Please note that all values here are machine-learned estimates of the indicated method's results, not actual calculations or measurements. Some random noise has been added.

Density functional theory with ML-HSE06 puts the full dissociation energy (cost of separating the cluster into a vacancy and individual dopants, all neutral) for a dopant-vacancy complex of composition BePV in germanium at 2.1 eV.
Within ML-HSE06, the binding energy (energy released when two neutral defects form a neutral pair) for Na occupying one Si site as a nearest neighbour of an extra Sc atom between lattice sites in Si (Fd-3m) comes to about 3.0 eV.
Based on ML-HSE06, the association energy (energy released on pairing, with all species neutral) for a complex of Cr substituting for Si and Sb at a site normally held by Ge at nearest-neighbour separation in SiGe, ordered as zinc blende (the real alloy is random) is estimated at 1.3 eV.
Applied to interstitial Al next to a substitutional Ge atom in Si, ML-HSE06 gives the pair binding energy (neutral charge states, negative if unbound) as about 0.44 eV.
The ML-HSE06 functional places the binding energy (neutral pair relative to its separate neutral parts, positive if bound) for a single F interstitial directly beside vanadium substituting for Si in silicon at about 1.9 eV.
System: a pair of adjacent defects in Ge comprising the C-on-Ge substitution and Sb on a host lattice site; functional: ML-HSE06; pair stabilization energy (energy saved by combining two neutral defects into a neutral complex): 0.2 eV.
Question: For the In-on-Si substitution in the first coordination shell of a substitutional Ta atom in Si (Fd-3m), what is the pair stabilization energy (energy saved by combining two neutral defects into a neutral complex) in ML-HSE06? Answer: 1.9 eV.
With ML-HSE06, the pairwise binding energy for the nearest-neighbour configuration of one Br atom in place of a host Ge atom and P on the Si sublattice in SiGe, ordered as zinc blende (the real alloy is random) (remark: all defects neutral) is 1.90 eV.
In ML-HSE06, the association energy (energy released on pairing, with all species neutral) associated with an extra Pt atom between lattice sites in the first coordination shell of the Nb-on-Ge substitution in SiGe is 2.7 eV.
If ML-HSE06 is used for vanadium occupying one Si site and Re at a site normally held by Ge side by side in SiGe, ordered as zinc blende (the real alloy is random), the resulting pair binding energy (energy of the isolated neutral defects minus that of the neutral pair) is 1.9 eV.
Checked the ML-HSE06 pair binding energy (neutral charge states, negative if unbound) for a substitutional W atom adjacent to an extra Sc atom between lattice sites in silicon and got 2.1 eV.
If ML-HSE06 is used for Ru occupying one Ge site as a nearest neighbour of an extra Fe atom between lattice sites in Ge (Fd-3m), the resulting pair binding energy (neutral charge states, negative if unbound) is about 1.21 eV.
